ML-DFT-r2SCAN gives intermetallic Ni3Zn5 (space group No. 65) a reflectance (650 nm) of 55.9 %.

ML-DFT-r2SCAN gives lanthanum palladium phosphide (LaPd2P2) (space group No. 139) a reflectance (650 nm) of 45.0 %.

ML-DFT-r2SCAN predicts that Zr3SrZn12 (space group P4/mmm) has a reflectance (650 nm) of 51.1 %.

ML-DFT-r2SCAN gives LaCa2Au2 (space group P4/mbm) a reflectance (650 nm) of 63.6 %.

ML-DFT-r2SCAN gives ZnSiAl5 (space group No. 123) a reflectance (650 nm) of 80.9 %.

ML-DFT-r2SCAN predicts that platinum gold silicide (PtAuSi2) (space group No. 164) has a reflectance (650 nm) of 62.6 %.

ML-DFT-r2SCAN predicts that Ga5Al3Y3BaGeTe (space group No. 160) has a reflectance (650 nm) of 54.4 %.

ML-DFT-r2SCAN gives La9InSi2Pd15 (space group No. 156) a reflectance (650 nm) of 49.9 %.

ML-DFT-r2SCAN predicts that intermetallic YCd2Al9 (space group No. 141) has a reflectance (650 nm) of 79.4 %.

ML-DFT-r2SCAN predicts that CoY6O3N2 (space group No. 12) has a reflectance (650 nm) of 46.1 %.

ML-DFT-r2SCAN gives intermetallic Pd3Zn2Al (space group No. 164) a reflectance (650 nm) of 79.3 %.

ML-DFT-r2SCAN predicts that lanthanum platinum silver germanide (La2Pt3AgGe4) (space group No. 115) has a reflectance (650 nm) of 49.4 %.

ML-DFT-r2SCAN predicts that barium copper silicide (BaCu2Si2) (space group No. 129) has a reflectance (650 nm) of 56.7 %.

ML-DFT-r2SCAN predicts that praseodymium rhodium germanide (PrRh2Ge2) (space group No. 129) has a reflectance (650 nm) of 53.8 %.

ML-DFT-r2SCAN predicts that intermetallic Sc3Co2Al7 (space group No. 166) has a reflectance (650 nm) of 51.1 %.

ML-r2SCAN+rVV10 predicts that calcium lanthanum magnesium antimonide (CaLaMg2Sb2) (space group No. 194) has a reflectance (650 nm) of 37.2 %.

ML-DFT-r2SCAN predicts that Ti2SiNi2Pt10Au4 (space group P-3m1) has a reflectance (650 nm) of 61.7 %.

ML-DFT-r2SCAN predicts that Ti8In4CN3 (space group P-3m1) has a reflectance (650 nm) of 52.3 %.

ML-DFT-r2SCAN predicts that intermetallic Co4Ir5 (space group No. 12) has a reflectance (650 nm) of 72.1 %.

ML-DFT-r2SCAN gives platinum gold silicide (PtAu4Si) (space group No. 12) a reflectance (650 nm) of 64.2 %.

ML-DFT-r2SCAN predicts that barium cobalt phosphide (BaCo4P2) (space group No. 136) has a reflectance (650 nm) of 56.4 %.

ML-DFT-r2SCAN gives Pd9Sn2Sb (space group P4/mmm) a reflectance (650 nm) of 67.6 %.

ML-DFT-r2SCAN predicts that yttrium vanadium germanide (Y2V3Ge4) (space group No. 14) has a reflectance (650 nm) of 48.3 %.

ML-DFT-r2SCAN predicts that MgNi4In3 (space group R-3m) has a reflectance (650 nm) of 47.0 %.